formula  space group  functional  (ρλ)_max (worst transport axis) [×10⁻¹⁶ Ω m²]
GaInLa  Imma, #74  ML-DFT-r2SCAN  23.9
In5Ni2Pt  I4/mcm, #140  ML-DFT-r2SCAN  16.5
AlPdRhV  P-3m1, #164  ML-DFT-r2SCAN  26.4
Al8Au6Ni2RhTi3  Amm2, #38  ML-DFT-r2SCAN  60
Al6CrHfSnY3  R3m, #160  ML-DFT-r2SCAN  49.1
Li3YZr2  P4/mmm, #123  ML-DFT-r2SCAN  46.4
Sr2Zn3In  Fmmm  ML-DFT-r2SCAN  20.5
Al3Ge6La3Ni6SbY  Cmm2, #35  ML-DFT-r2SCAN  49.6
Au2Ca5InMg4  P3m1, #156  ML-DFT-r2SCAN  29.1
CaInSbTi  R-3m, #166  ML-r2SCAN+rVV10  124
Sc4Nb5Bi3Te5  P2/c  ML-DFT-r2SCAN  91
CaNi3Sc2  P4/mmm, #123  ML-DFT-r2SCAN  11.5
Ir3Mn4Ru  P4/mmm, #123  ML-DFT-r2SCAN  15.9
Ca4Pt3  R-3m, #166  ML-DFT-r2SCAN  33.9
Ag2P2Tl  Pmm2, #25  ML-DFT-r2SCAN  52
AgBiMg2  P4/mmm, #123  ML-DFT-r2SCAN  12.5